Task: estimate the ML-r2SCAN+rVV10 result for B16H10ClCuN5O (space group #2).
Answer: estimated Eg (direct) 1.38 eV

Q: What does ML-r2SCAN+U give for WCu3O5 (space group #39)?
A: The estimated Eg (direct) is 0.66 eV.

Q: What does ML-r2SCAN+U give for InBaF5 (space group #19)?
A: The estimated Eg (direct) is 5.66 eV.

Q: What does ML-HSE06 give for Cu2ZnSiTeS3 (space group Cm)?
A: The estimated Eg (direct) is 1.92 eV.

Q: What does ML-r2SCAN+rVV10 give for Ge4H4ClCuN2S (space group #2)?
A: The estimated Eg (direct) is 1.66 eV.

Q: What does ML-r2SCANh give for BiCu2SiSe3S (space group #8)?
A: The estimated Eg (direct) is 1.24 eV.

Q: What does ML-HSE06 give for ScTh3P2O3N (space group P21/m)?
A: The estimated Eg (direct) is 1.21 eV.

Q: What does ML-r2SCAN+rVV10 give for K3TlGeO2F4 (space group Fmm2)?
A: The estimated Eg (direct) is 3.73 eV.

Q: What does ML-r2SCAN+rVV10 give for C15H23NTe (space group #5)?
A: The estimated Eg (direct) is 3.14 eV.

Task: estimate the ML-r²SCAN result for Na2(HF)4(HF2)F (space group P21/c).
Answer: estimated Eg (direct) 8.19 eV

Q: What does ML-r2SCAN+U give for MgV3(P2O7)2 (space group P21/c)?
A: The estimated Eg (direct) is 2.58 eV.

Q: What does ML-r2SCAN+rVV10 give for Al2Sr5P6 (space group #55)?
A: The estimated Eg (direct) is 0.77 eV.

Q: What does ML-r²SCAN give for huntite CaMg3C4O12?
A: The estimated Eg (direct) is 5.88 eV.

Q: What does ML-r2SCAN+rVV10 give for S6H7O3F (space group #1)?
A: The estimated Eg (direct) is 3.06 eV.

Q: What does ML-r2SCAN+rVV10 give for HgCuS4 (space group #81)?
A: The estimated Eg (direct) is 0.52 eV.

Q: What does ML-HSE06 give for SiI4O12 (space group #156)?
A: The estimated Eg (direct) is 4.47 eV.